Machine-learned estimates follow: all values approximate what the named method would give, and none is a calculation or measurement. Some random noise has been added.

For the work of separation (relaxed separated slabs minus the joined interface, per unit area, with the impurity on its preferred side) for W(110) on NaF(001) (rock salt structure) with 1.4e15 atoms/cm² of O trapped beneath the film (remark: this method failed a lab check: a work of adhesion's change between two substrates), the surrogate r2SCAN+rVV10 value is 0.4 J/m2.
For reference, the surrogate r2SCAN relaxed work of adhesion for the Hf(0001)/CoSi(001) (FeSi structure) stack with 3.1e14 atoms/cm² of F between the layers (remark: not checked against measurements) is 2.65 J/m2.
We consider the Pt(001)/HfSiO4(100) (zircon structure) boundary decorated with 2.6 S atoms per square nanometre (remark: not checked against measurements), for which the surrogate r2SCAN relaxed work of separation (cost per unit area of detaching the film, with the impurity on the more favourable face) is about 0.2 J/m2.
In this work, the work of separation (relaxed, with the impurity staying on whichever surface gives the lower energy) for the CuPd(110)/α-cristobalite-type SiO2(111) interface after the addition of N impurities at 1.9e14 cm⁻² (remark: this method failed a lab check: a work of adhesion's change between two substrates) at the surrogate r2SCAN+rVV10 level is about 0.8 J/m².
The surrogate r2SCAN+rVV10 result for the work of adhesion (energy per area to part the interface into relaxed surfaces, leaving the impurity where the energy is lower) of the Ag(111)-on-Ti-ended Mn5Si3-type Ti5Si3(0001) interface carrying 6.3 atoms/nm² of Mg (remark: this method has passed no lab check, and failed one on pairs that react) is about 2.53 J/m2.
Surrogate r2SCAN predicts the work of separation for an interface holding O at 2/3 monolayer coverage between Ir(001) and anti-CdI2-type Nb2C(01-11) (remark: not checked against measurements) to be 1.0 J/m².
When CoAl(110) on Mo-ended A15-type Mo3Si(001) with 9.1 atoms/nm² of F between them (remark: this method has passed no lab check, and failed one on pairs that react) is treated with surrogate r2SCAN+rVV10, the film-substrate work of separation (including relaxation, with the impurity remaining on the surface where it is more stable) is about 1.5 J/m².
In surrogate r2SCAN, the work of separation (relaxed, with the impurity staying on whichever surface gives the lower energy) associated with an overlayer of Ir(111) on baddeleyite-type HfO2(111) with O at 4.1 atoms per nm² at the buried interface (remark: not checked against measurements) is 0.68 J/m2.
Modelling the Tl(0001)-on-LiTaO3(10-10) (lithium niobate structure) interface carrying 0.44 ML of Cl (remark: this method failed a lab check: a work of adhesion's change between two substrates) with surrogate r2SCAN+rVV10, one finds that the relaxed work of separation (cost per unit area of detaching the film, with the impurity on the more favourable face) is 0.5 J/m2.
